Sr8Ca18MgO27 (R-3m)
functional: ML-DFT (r2SCAN)
r2SCAN electronic dielectric constant: 3.44

tetragonal Ga2PSb (P-4m2), phosphorus self-interstitial
functional: ML-hybrid DFT (HSE06)
remark: further charges may be stable
(0/-1) CTL above the VBM: 0.38 eV

Ag2ZnGeS4 (I-4)
functional: ML-DFT (r2SCAN)
lattice contribution to the thermal conductivity at 300 K (directional average, single isotope per element, r2SCAN + BTE): 0.71 W/(m K)

(001)-oriented tetragonal AlCd2Mn2Ta7 surface (P4/nmm)
functional: ML-r²SCAN+rVV10
WF: 3.96 eV

monoclinic CaAl4O7(100) with a SiO2(001) (P4_12_12) overlayer
functional: ML-r²SCAN+rVV10
remark: this method failed a lab check
work of separation per unit area: 2.24 J m-2

orthorhombic AgAsPrPt (Pnma)
functional: ML-r²SCAN+rVV10
compression modulus: 111 GPa

V3Sb/F-terminated diamond(111) contact
functional: ML-DFT (r2SCAN)
energy per unit interface area: -3.69 J m-2

a-SiO2/a-HfO2 interface with Ta–Tc oxide interlayer (cation ratio 75:25)
functional: ML-DFT (r2SCAN)
remark: a learned potential made the glass; this method failed a lab check; the HfO2 is largely crystalline
Vth change: -0.316 V

monoclinic C3MgO18Tl6Zn2 (P2_1)
functional: ML-DFT (r2SCAN)
mh*: 5.1 m0

La2WO6 (P212121), N on O's site, in the growth that favours it most
functional: ML-r²SCAN with HSE06 band edges
remark: further charges may be stable
E_form (EF at midgap): 1.67 eV

(01-12)-oriented rhombohedral Al4GaNi4Ru surface (R3m)
functional: ML-RPBE
adsorption energy of atomic oxygen at the GGA-RPBE level: -0.36 eV

orthorhombic AlSn3V4 (Pmmm)
functional: ML-DFT (PBEsol)
predicted energy gap: 0.00 eV

monoclinic Cs2Se2TeZr (C2/m)
functional: ML-DFT (r2SCAN)
mh*: 1.27 m0

P4S10 (R3c)
functional: ML-r²SCAN+rVV10
modulus of rigidity (G): 4.79 GPa

non-crystalline Si31Se69
functional: ML-r²SCAN with HSE06's shift
remark: a learned potential made the glass; this method failed a lab check
predicted optical band gap Eg from the Tauc plot: 2.50 eV

ZnS0.625Te0.375/Si0.875Sn0.125 on GaAs(110)
functional: ML-HSE06 with spin–orbit coupling
remark: this method failed a lab check
valence band step from the second layer to the first layer: -0.72 eV

monolayer MoSi2N4 on TaS2
functional: ML-r²SCAN+rVV10
unrelaxed W_sep: 0.32 J m-2

Sc2S5 (Imm2)
functional: ML-hybrid DFT (HSE06)
predicted energy gap: 1.55 eV

trigonal MgNiO3 (P-31c)
functional: ML-r²SCAN+U
predicted energy gap: 1.70 eV

Sr2CaHg3Sb4 (I-43d), (211) surface
functional: ML-DFT (r2SCAN)
specific surface energy: 0.45 J m-2

AlAsP (P fraction 0.0625)/InGaP (In fraction 0.25) heterojunction on a (110) In0.375Ga0.625As substrate
functional: ML-HSE06 with spin–orbit coupling
remark: this method failed a lab check
valence band step from the second layer to the first layer: -0.21 eV

rhombohedral Cu2HgSe4Si (R3), mercury-on-copper antisite defect
functional: ML-r²SCAN with HSE06 band edges
remark: further charges may be stable
(+1/0) CTL above the VBM: 1.01 eV

non-crystalline B31N69 (2.359 g/cc)
functional: ML-DFT (r2SCAN)
remark: a learned potential made the glass
low-frequency dielectric constant: 6.16

monolayer GaS on NiTe2
functional: ML-r²SCAN+rVV10 with HSE06 band edges
remark: this method failed a lab check
ΦBn: 0.98 eV

rhombohedral AlCo3Cu4O8 (R-3m)
functional: ML-hybrid DFT (HSE06)
predicted energy gap: 2.74 eV

orthorhombic Fe3C(010)/rhombohedral RbSmSe2(0001)
functional: ML-r²SCAN+rVV10 with HSE06 band edges
remark: this method failed a lab check; 4f levels left out
ΦBn: 2.44 eV

Tl/AlGaN2(0001) contact
functional: ML-DFT (r2SCAN)
energy per unit interface area: 1.60 J m-2

(010)-oriented monoclinic CaCo3MnO9 surface (Cc), from the bulk band edges
functional: ML-r²SCAN+U
IP: 6.67 eV

a-SiO2/a-HfO2 interface with Ba–Tb oxide interlayer (cation ratio 75:25)
functional: ML-DFT (r2SCAN)
remark: a learned potential made the glass; this method failed a lab check; the HfO2 is largely crystalline
Vth change: -1.164 V

Ti2CCl2/monolayer PtS2
functional: ML-r²SCAN+rVV10 with HSE06 band edges
remark: this method failed a lab check
ΦBn: 0.49 eV

tetragonal Hf2Pt2Y (I4/mmm)
functional: ML-DFT (r2SCAN)
compression modulus: 136 GPa

non-crystalline 52.7Ta2O5·27.5SiO2·19.8HfO2
functional: ML-r²SCAN+rVV10
remark: a learned potential made the glass
per-atom formation energy: -3.09 eV/atom